Task: estimate the ML-r2SCAN result for Co2 Rh1 Y2 (space group #160).
Answer: ε2 at 0.75 eV excluding the intraband (Drude) term 39.8

Task: estimate the ML-r2SCAN+rVV10 result for As3 Se1 Te2 (space group #164).
Answer: ε2 at 0.75 eV excluding the intraband (Drude) term 27.1

Q: What does ML-r2SCAN give for As1 Ca2 Rh3 (space group #166)?
A: The ε2 at 0.75 eV excluding the intraband (Drude) term is 47.1.

Q: What does ML-r2SCAN give for Ag3 Mn2 Zr3 (space group #8)?
A: The ε2 at 0.75 eV excluding the intraband (Drude) term is 45.8.

Task: estimate the ML-r2SCAN result for Al9 Li2 Sc3 (space group #71).
Answer: ε2 at 0.75 eV excluding the intraband (Drude) term 42.7

Task: estimate the ML-r2SCAN result for Cr2 Fe1 Y1 (space group #123).
Answer: ε2 at 0.75 eV excluding the intraband (Drude) term 26.9

Q: What does ML-r2SCAN+rVV10 give for Bi5 La6 Se1 (space group #12)?
A: The ε2 at 0.75 eV excluding the intraband (Drude) term is 0.68.

Task: estimate the ML-r2SCAN+rVV10 result for Ca1 Li2 Sb4 Sr1 (space group #65).
Answer: ε2 at 0.75 eV excluding the intraband (Drude) term 15.8

Task: estimate the ML-r2SCAN result for Rh4Zn3Ge (space group P4/mmm).
Answer: ε2 at 0.75 eV excluding the intraband (Drude) term 17.9

Q: What does ML-r2SCAN give for Sc5 Te3 (space group #193)?
A: The ε2 at 0.75 eV excluding the intraband (Drude) term is 38.6.

Task: estimate the ML-r2SCAN result for Ca2Pd3AuGa4 (space group P-4m2).
Answer: ε2 at 0.75 eV excluding the intraband (Drude) term 62

Task: estimate the ML-r2SCAN result for NdAg2Si2 (space group I4/mmm).
Answer: ε2 at 0.75 eV excluding the intraband (Drude) term 24.2